silver thioarsenate(110) slab (I-42m); ML-r2SCAN meta-GGA; ionization potential 5.92 eV
crystalline Ti3Ta–amorphous alumina interface; ML-r2SCAN meta-GGA (remark: a learned potential made the glass); unrelaxed work of adhesion 4.22 J/m²
Ti0.56Si0.22Ta0.22O2.11 glass; ML-r2SCAN+rVV10 (remark: a learned potential made the glass); mass density (ρ) 4.48 g/cm³
F-43m ZnSe(110) on Fm-3m Rb2TeCl6(110); ML-r2SCAN+rVV10 (remark: this method failed a lab check); work of separation 0.28 J/m²
Os3Al–amorphous hafnium silicate interface, interfacial oxygen 4.5 nm⁻²; ML-r2SCAN meta-GGA (remark: a learned potential made the glass; this method failed a lab check); effective workfunction Φ_eff 4.87 eV
Ga0.04Ge0.09As0.21Te0.56S0.1 glass; ML-r2SCAN+D3 (remark: a learned potential made the glass); ΔE_f 0.02 eV per atom
Pt3Zn on SiGe(110); ML-r2SCAN with HSE06 band edges (remark: this method failed a lab check); electron barrier height 0.83 eV
As0.19Te0.36Se0.45 glass; ML-r2SCAN with HSE06's shift (remark: a learned potential made the glass; this method failed a lab check); estimated optical gap E_opt from Tauc extrapolation 0.90 eV
ZnS0.75Se0.25/Hg0.375Cd0.625S0.5625Se0.4375 on ZnS(110); ML-HSE06+SOC (remark: this method failed a lab check); hole barrier from ZnS0.75Se0.25 into Hg0.375Cd0.625S0.5625Se0.4375 -0.73 eV
amorphous SiO2/HfO2 gate stack with 3.6×10¹⁴ cations/cm² in its CsO_x dipole layer; ML-r2SCAN meta-GGA (remark: a learned potential made the glass; this method failed a lab check; the HfO2 is largely crystalline); V_th shift -2.185 V
Pt6RuRh(0001) slab (P-3m1); ML-r2SCAN meta-GGA; surface energy per unit area 1.59 J/m²
Mg2CdAsP (P21/m); ML-r2SCAN meta-GGA; static dielectric constant κ 22.6
manganese sulfite (P2/c); ML-r2SCAN+U (remark: without LO-TO splitting); maximum zone-center phonon frequency (no LO-TO splitting) 1071 cm-1
AgZr–amorphous hafnium oxide interface; ML-r2SCAN meta-GGA (remark: a learned potential made the glass; this method failed a lab check); effective workfunction Φ_eff 3.58 eV
W15Se19 (P63/m), neutral Se vacancy, Se-rich; ML-r2SCAN meta-GGA; formation enthalpy 2.60 eV
Zn4Ru3Rh (P4/mmm), neutral Ru vacancy, Ru-rich; ML-r2SCAN meta-GGA; formation enthalpy 0.60 eV
As0.11S0.89 glass; an ML model of a learned potential; mass density (ρ) 2.22 g/cm³
ordered RhIn0.75Ga0.25(001) slab (P4/mmm); ML-r2SCAN meta-GGA; surface energy per unit area 1.55 J/m²
Ag4Ga3Cr(SO4)8 (C2/m); ML-r2SCAN meta-GGA; clamped-ion permittivity ε_∞ computed with the r2SCAN functional 2.95
C2/m Ni3Sn4(001) on P31c Si3N4(10-10); ML-r2SCAN+rVV10 with HSE06 band edges (remark: this method failed a lab check); electron barrier height 4.28 eV
HfAg2Zn3 (P4/mmm); ML-r2SCAN meta-GGA; estimated E_g 0.00 eV
V12Ga3Si (Pmmm), interchange of one V atom and one Ga atom, charge: 0; ML-r2SCAN meta-GGA; close anti-site pair energy 0.41 eV
single-layer arsenene contacted by yttrium(0001); ML-r2SCAN+rVV10; rigid work of separation 4.03 J/m²
MgFe3(P2O7)2 (P21/c), T = 300 K; ML-r2SCAN+U; lattice thermal conductivity without isotope scattering 3.4 W m-1 K-1
manganese orthogermanate (Pnma); ML-r2SCAN+U (remark: without LO-TO splitting); maximum zone-center phonon frequency (no LO-TO splitting) 778 cm-1
single-layer platinum disulfide contacted by bismuth(01-12); ML-r2SCAN+rVV10 with HSE06 band edges (remark: this method failed a lab check); electron barrier height 0.65 eV
Ba2NiRh (R3m), neutral Ba vacancy, Ba-rich; ML-r2SCAN meta-GGA; formation enthalpy 2.06 eV
Ag3CrS4 (Cm); ML-r2SCAN meta-GGA (remark: without LO-TO splitting); maximum zone-center phonon frequency (no LO-TO splitting) 416 cm-1
interface between Hf2Ga and aluminum nitride (10-10); ML-r2SCAN with HSE06 band edges (remark: this method failed a lab check); electron barrier height 2.40 eV
Ti6SiC4 (Cmcm), (110) surface; an ML model of the study of adsorption in HSE06 (starting from r2SCAN's structures); DFT-HSE06 adsorption energy of atomic hydrogen -1.20 eV
C in Mo at 850 K; ML-r2SCAN meta-GGA; free energy of solute segregation to grain boundaries -2.20 eV
SrLa2Ge6 (P6/mmm); ML-r2SCAN meta-GGA; unscreened plasma frequency 4.78 eV